Formula, Symmetry, System, Theory, Remark, Result
orthorhombic BiNi2AlO6, Imma, -, ML-r2SCAN+U, -, shear modulus 81 GPa
trigonal V4CP3, P-3m1, -, ML-r²SCAN, -, bulk modulus 200 GPa
PrZr3F15, R3m, -, ML-r²SCAN, -, electronic permittivity by r2SCAN 2.43
"AlAs0.375P0.375Sb0.25/GaSb0.8125As0.1875 heterojunction, strained to AlAs0.375Sb0.625 (001)", -, -, ML-HSE06 + SOC, this method failed a lab check, electron barrier from the first layer into the second 0.15 eV
monoclinic LiMg4CoF12, P2_1/m, -, ML-r²SCAN, -, hole mass 27.3 m_e
cubic CeB, Pm-3m, -, ML-r²SCAN, -, plasma frequency 3.98 eV
amorphous W64Si18Zr6O12 at 2.985 g/cm³, -, -, ML-r2SCAN+rVV10, a learned potential made the glass, Young's modulus 309 GPa
orthorhombic SrPtO3, Cmcm, (130) slab, ML-r²SCAN, -, adsorption energy of COOH by r2SCAN -1.78 eV